{"compound": "Ag8Mn", "space_group": "P3m1, #156", "method": "ML-DFT-r2SCAN", "remark": "without LO-TO splitting", "ω_max(Γ) [1/cm]": 181}